# Approximate values from a learned model for known or invented materials (not first-principles results)

ML-HSE06 predicts that MgCoSi2O6 (Pm) has a predicted bandgap energy of 4.57 eV.

ML-r²SCAN, quasi-harmonic to first order gives LaReRh (Imma) an α_V/3 at 300 K (r2SCAN) of 8.5 10⁻⁶/K.

ML-r²SCAN+D3 predicts that non-crystalline As₂₀Si₃₃Te₄₇ (remark: a learned potential made the glass) has an energy of formation (E_form) of 0.05 eV per atom.

ML-r²SCAN+rVV10 gives NaTlCa2Cl6 (R3) a predicted bandgap energy of 4.90 eV.

ML-r2SCAN gives NiB on SiGe(110) an interfacial energy γ of 0.60 J/m^2.

ML-r2SCAN gives ZrNi2Ga on β-Ga2O3(010) an interfacial energy γ of 0.28 J/m^2.

ML-r2SCAN gives CuCe(SO4)2·H2O (P3121) an effective mass (holes) of 41 mₑ.

ML-r²SCAN+rVV10 with HSE06 band edges predicts that NiTiO₃(0001)/MgAl₂O₄(100) has a valence band step from MgAl₂O₄ to NiTiO₃ of 1.07 eV.

ML-r2SCAN predicts that a neutral Se vacancy in Zn2OSe (P21) (Se-rich) has a defect formation enthalpy ΔH_f of 3.10 eV.

ML-r²SCAN+rVV10 predicts that K3LaAc2Te6 (C2/m) has an electron effective mass of 0.58 mₑ.

ML-r²SCAN+rVV10 predicts that orthorhombic Sr₂In₃Bi₇Pd₆Pt (#63) has an ω_p of 3.31 eV.

ML-r2SCAN predicts that hexagonal Mg₆AuZn₂ (#189) has a shear modulus of elasticity of 26.4 GPa.

ML-r²SCAN with hybrid band edges gives Ga₀.₆Sc₀.₄Te₁.₅ deposited on single-layer WS₂ (remark: a learned potential made the glass; this method failed a lab check) a CBO (Ga₀.₆Sc₀.₄Te₁.₅ minus WS₂) of 1.10 eV.

ML-r2SCAN gives trigonal YAgW₂O₈ (#156) a predicted bandgap energy of 3.21 eV.

ML-HSE06 + SOC predicts that the In₀.₁₈₇₅Ga₀.₈₁₂₅As₀.₁₈₇₅P₀.₈₁₂₅–GaAs₁₋ₓSbₓ (x = 0.1875) heterointerface, strained to In₀.₃₁₂₅Ga₀.₆₈₇₅As (110) (remark: this method failed a lab check) has a valence band step from GaAs₀.₈₁₂₅Sb₀.₁₈₇₅ to In₀.₁₈₇₅Ga₀.₈₁₂₅As₀.₁₈₇₅P₀.₈₁₂₅ of -0.41 eV.

ML-HSE06 gives triclinic ordered K₃AlAs₁.₇₅P₀.₂₅ (#2) a predicted bandgap energy of 1.55 eV.

ML-r²SCAN+rVV10 predicts that tetragonal Ba₂IrZnN (#123) has a predicted bandgap energy of 0.00 eV.

ML-r2SCAN gives monoclinic Cs₂BaHfO₄ (#12) a high-frequency dielectric constant ε_∞ (r2SCAN) of 3.31.

ML-r2SCAN predicts that ScInN2 (P2/m) has a high-frequency dielectric constant ε_∞ (r2SCAN) of 7.67.

ML-r²SCAN+rVV10 gives trigonal LiBa₂InTe₃ (#164) a predicted bandgap energy of 1.27 eV.

ML-r²SCAN with HSE06's shift predicts that amorphous Al43Mg29B22Si6 oxide (remark: a learned potential made the glass; this method failed a lab check) has a predicted Tauc optical gap of 5.75 eV.

ML-r²SCAN with HSE06 band edges gives the IrGa/Ga₂AsSb(001) metal-semiconductor junction (remark: this method failed a lab check) an electron barrier height of 0.12 eV.

ML-r2SCAN gives orthorhombic BaB₅O₇N (#33) (remark: without LO-TO splitting) a highest phonon wavenumber at q = 0 (without LO–TO splitting) of 1455 cm⁻¹.

ML-r2SCAN gives Sc4Y5In (C2/m) an ω_p of 1.78 eV.

ML-HSE06 gives Ti2GaBiO7 (C2/m) an optical permittivity ε_opt of 5.13.

ML-r²SCAN+rVV10 predicts that hexagonal C(0001) on AlSb(110) (remark: this method failed a lab check) has a work of interfacial separation of 0.20 J/m^2.

ML-r²SCAN+rVV10 gives a (101̄7)-oriented surface of rhombohedral BaAs₂Se₄ (#166) (from the bulk band edges) a valence band maximum below the vacuum level of 4.60 eV.

ML-HSE06 predicts that monoclinic ScTi₂PuO₆ (#15) has a predicted bandgap energy of 1.57 eV.

ML-r²SCAN+rVV10 with HSE06 band edges gives the ZrN(100)/Sr₄P₂O(001) contact (remark: this method failed a lab check) an electron barrier height of -0.05 eV.

ML-r²SCAN+rVV10 with HSE06 band edges predicts that a N dopant on a Se site (NSe) in tetragonal ordered MgTe₀.₅Se₀.₅ (#122) (remark: further charges may be stable) has a (-/0) thermodynamic transition level above the valence band edge of 0.59 eV.

ML-r2SCAN predicts that the (100) surface of Hg2BN2F (Pnma) (from the bulk band edges) has a valence band maximum below the vacuum level of 6.15 eV.

ML-r²SCAN+rVV10 gives Ti₃AlC₂(0001) on rhombohedral Al₂O₃(112̄3) (remark: this method failed a lab check) a work of interfacial separation of 2.37 J/m^2.